Estimates, from a fitted model

Columns: ML-estimated lattice constant a [angstroms]; ML-estimated Young's modulus [GPa]; ML-estimated bulk modulus [GPa]; ML-estimated thermal conductivity κ [W/(m K)]
rhombohedral Ge<sub>3</sub>O<sub>8</sub>Pt (R-3m) = 4.90, 296, 219, 13.6
tetragonal Ca<sub>5</sub>F<sub>6</sub> (I4<sub>1</sub>/a) = 7.0, 70, 56, 22.9
hexagonal PtRbCl<sub>3</sub> (P6<sub>3</sub>/mmc) = 7.9, 18.1, 15.9, 0.95
cubic PdCr<sub>2</sub>S<sub>4</sub> (Fd-3m) = 9.8, 96, 87, 2.74
MnPdF4 (I4/mcm) = 6.4, 69, 79, 3.18
cubic AgEuSn (F-43m) = 5.39, 71, 49.6, 1.86
cubic La2ScTaO7 (lanthanum scandium tantalum oxide) (Fd-3m, #227) = 9.6, 209, 150, 1.46
tetragonal HgCe<sub>2</sub>PbS<sub>5</sub> (I4/mcm) = 7.2, 70, 58, 0.81
tetragonal NaBi2AsO5 (P-4b2, #117) = 8.9, 58, 43.0, 1.16
tetragonal FeSr<sub>2</sub>IO<sub>3</sub> (P4/nmm) = 4.11, 84, 68, 2.93
cubic Al<sub>2</sub>O (Fd-3m) = 5.63, 162, 116, 23.3
cubic Gd<sub>4</sub>Pd<sub>1.3</sub>Mg<sub>0.7</sub> (F-43m) = 10.4, 50.0, 49.4, 3.92
Ti0.65Mg0.35N (Fm-3m) = 3.72, 388, 218, 14.9
tetragonal Ba<sub>2</sub>PdS<sub>2</sub>F<sub>2</sub> (I4/mmm) = 4.53, 77, 60, 2.00
Rb2FeSnSe4 (I-42m) = 8.7, 26.5, 20.9, 0.94
trigonal SbSe<sub>0.45</sub>Te<sub>1.55</sub> (P-3m1) = 4.16, 43.3, 38.4, 0.80
hexagonal TaFe<sub>1.8</sub>V<sub>0.2</sub> (P6<sub>3</sub>/mmc) = 4.87, 271, 240, 6.9
hexagonal Mg<sub>3</sub>NiCr<sub>5</sub> (P6<sub>3</sub>/mcm) = 7.4, 130, 98, 8.3
cubic Cu<sub>10</sub>Mn<sub>2</sub>Ce<sub>4</sub>S<sub>13</sub> (I-43m) = 9.0, 83, 74, 1.28
rhombohedral CoHf<sub>4</sub> (R-3m) = 6.7, 106, 115, 8.0
NaSr4(CrN2)3 (Im-3m) = 7.1, 124, 92, 2.63
tetragonal SnCoBa<sub>2</sub>O<sub>6</sub> (I4/m) = 6.01, 151, 127, 3.03
trigonal Au<sub>2</sub>EuCuCe (P-3m1) = 5.03, 58, 58, 12.4
Pr2Co3Si5 (P4/mnc) = 6.8, 202, 131, 10.0
cubic NbO<sub>3</sub>Pb (Pm-3m) = 3.89, 184, 171, 24.7
hexagonal Co<sub>7</sub>Sr<sub>3</sub>O<sub>15</sub> (P6<sub>3</sub>/mcm) = 5.61, 132, 115, 4.78
hexagonal BN<sub>0.95</sub>S<sub>0.05</sub> (P-6m2) = 3.52, 207, 79, 149
tetragonal Ce<sub>2</sub>I<sub>3</sub>N (I4<sub>1</sub>/a) = 6.9, 39.7, 29.3, 1.18
hexagonal Co<sub>7</sub>Sm<sub>3</sub>B<sub>2</sub> (P6<sub>3</sub>/mmc) = 4.87, 140, 140, 4.10
CaW0.6Mo0.4O4 (I41/a) = 5.28, 94, 81, 3.17
Lu3Si6Pd20 (Fm-3m) = 8.3, 158, 165, 21.3
rhombohedral La<sub>0.5</sub>Sr<sub>0.425</sub>Ca<sub>0.015</sub>Ba<sub>0.06</sub>FeO<sub>3</sub> (R-3c) = 4.56, 194, 149, 5.8